{"formula": "CuGa2AsTe2", "sg": "I-4m2, tetragonal", "case": "point defect Al_Ga, in the growth environment that most promotes this defect", "xc": "ML-r2SCAN+rVV10 with HSE06 band edges", "remark": "further charges may be stable", "E_f(q = 0, E_F = E_VBM) [eV]": 0.1}
{"formula": "ScAlN2", "sg": "Pmc21", "case": "Zr on Sc's site, in the growth that favours it most", "xc": "ML-r2SCAN with HSE06 band edges", "remark": "further charges may be stable", "E_f(q = 0, E_F = E_VBM) [eV]": 1.2}
{"formula": "As2S3", "sg": "P-1", "case": "O on As's site, in the growth that favours it most", "xc": "ML-r2SCAN+rVV10 with HSE06 band edges", "remark": "further charges may be stable", "E_f(q = 0, E_F = E_VBM) [eV]": 1.7}
{"formula": "PbTi3O7", "sg": "P21/m, monoclinic", "case": "point defect Mn_Ti, in the growth environment that most promotes this defect", "xc": "ML-r2SCAN with HSE06 band edges", "remark": "further charges may be stable", "E_f(q = 0, E_F = E_VBM) [eV]": 0.2}
{"formula": "RbSe2", "sg": "Fdd2, orthorhombic", "case": "point defect Cl_Se, in the growth environment that most promotes this defect", "xc": "ML-r2SCAN+rVV10 with HSE06 band edges", "remark": "further charges may be stable", "E_f(q = 0, E_F = E_VBM) [eV]": 1.0}
{"formula": "Cd5OS4", "sg": "I-4m2, tetragonal", "case": "point defect N_S, in the growth environment that most promotes this defect", "xc": "ML-r2SCAN with HSE06 band edges", "remark": "further charges may be stable", "E_f(q = 0, E_F = E_VBM) [eV]": 3.3}
{"formula": "SrTeSe2", "sg": "Pm", "case": "Br on Se's site, in the growth that favours it most", "xc": "ML-r2SCAN+rVV10 with HSE06 band edges", "remark": "further charges may be stable", "E_f(q = 0, E_F = E_VBM) [eV]": 1.2}
{"formula": "half-Heusler ZrRhSb", "case": "point defect N_Sb, in the growth environment that most promotes this defect", "xc": "ML-r2SCAN with HSE06 band edges", "remark": "further charges may be stable", "E_f(q = 0, E_F = E_VBM) [eV]": 6.0}
{"formula": "Sr3Sc4O9", "sg": "R-3m", "case": "Sc on Sr's site, in the growth that favours it most", "xc": "ML-r2SCAN with HSE06 band edges", "remark": "further charges may be stable", "E_f(q = 0, E_F = E_VBM) [eV]": 1.4}
{"formula": "Ca2SiO4", "sg": "C2, monoclinic", "case": "point defect H_i, in the growth environment that most promotes this defect", "xc": "ML-r2SCAN with HSE06 band edges", "remark": "further charges may be stable", "E_f(q = 0, E_F = E_VBM) [eV]": 2.8}
{"formula": "YVO4", "sg": "I41/a", "case": "Cr on V's site, in the growth that favours it most", "xc": "ML-r2SCAN with HSE06 band edges", "remark": "further charges may be stable", "E_f(q = 0, E_F = E_VBM) [eV]": 0.1}
{"formula": "Rb3VO3S", "sg": "P21/m, monoclinic", "case": "point defect H_i, in the growth environment that most promotes this defect", "xc": "ML-r2SCAN with HSE06 band edges", "remark": "further charges may be stable", "E_f(q = 0, E_F = E_VBM) [eV]": 1.6}
{"formula": "ordered Ba0.5Sr0.5AgTeF", "sg": "P4mm, tetragonal", "case": "point defect S_F, in the growth environment that most promotes this defect", "xc": "ML-r2SCAN with HSE06 band edges", "remark": "further charges may be stable", "E_f(q = 0, E_F = E_VBM) [eV]": 2.6}
{"formula": "KNaS", "sg": "Pnma", "case": "O on S's site, in the growth that favours it most", "xc": "ML-r2SCAN+rVV10 with HSE06 band edges", "remark": "further charges may be stable", "E_f(q = 0, E_F = E_VBM) [eV]": 0.7}
{"formula": "BaMo3O10", "sg": "P21/c, monoclinic", "case": "point defect Cl_O, in the growth environment that most promotes this defect", "xc": "ML-r2SCAN with HSE06 band edges", "remark": "further charges may be stable", "E_f(q = 0, E_F = E_VBM) [eV]": 1.6}
{"formula": "CaZn2Sb2", "sg": "P-3m1, trigonal", "case": "point defect Fe_Ca, in the growth environment that most promotes this defect", "xc": "ML-r2SCAN+rVV10 with HSE06 band edges", "remark": "further charges may be stable", "E_f(q = 0, E_F = E_VBM) [eV]": 1.1}
{"formula": "MgO", "sg": "P42/mnm, tetragonal", "case": "point defect H_i, in the growth environment that most promotes this defect", "xc": "ML-r2SCAN with HSE06 band edges", "remark": "further charges may be stable", "E_f(q = 0, E_F = E_VBM) [eV]": 3.1}
{"formula": "Ag2ZnSiTe4", "sg": "I-42m", "case": "Ag on Zn's site, in the growth that favours it most", "xc": "ML-r2SCAN+rVV10 with HSE06 band edges", "remark": "further charges may be stable", "E_f(q = 0, E_F = E_VBM) [eV]": 0.3}
{"formula": "Ag2BeSnS4", "sg": "I-4", "case": "Ag vacancy, in the growth that favours it most", "xc": "ML-r2SCAN with HSE06 band edges", "remark": "further charges may be stable", "E_f(q = 0, E_F = E_VBM) [eV]": 1.2}
{"formula": "LiBaAs", "sg": "P-6m2", "case": "Y on Ba's site, in the growth that favours it most", "xc": "ML-r2SCAN+rVV10 with HSE06 band edges", "remark": "further charges may be stable", "E_f(q = 0, E_F = E_VBM) [eV]": 1.0}
{"formula": "WS2", "sg": "P63/mmc, hexagonal", "case": "point defect H_i, in the growth environment that most promotes this defect", "xc": "ML-r2SCAN+rVV10 with HSE06 band edges", "remark": "further charges may be stable", "E_f(q = 0, E_F = E_VBM) [eV]": 2.6}
{"formula": "GaBO3", "sg": "Pna21", "case": "interstitial Ga, in the growth that favours it most", "xc": "ML-r2SCAN with HSE06 band edges", "remark": "further charges may be stable", "E_f(q = 0, E_F = E_VBM) [eV]": 6.4}
{"formula": "Li3Zr3Cu7S11", "sg": "Cmcm, orthorhombic", "case": "point defect Ni_Zr, in the growth environment that most promotes this defect", "xc": "ML-r2SCAN with HSE06 band edges", "remark": "further charges may be stable", "E_f(q = 0, E_F = E_VBM) [eV]": 1.5}
{"formula": "CdSnAsP", "sg": "I212121", "case": "Mg on Sn's site, in the growth that favours it most", "xc": "ML-r2SCAN+rVV10 with HSE06 band edges", "remark": "further charges may be stable", "E_f(q = 0, E_F = E_VBM) [eV]": 1.9}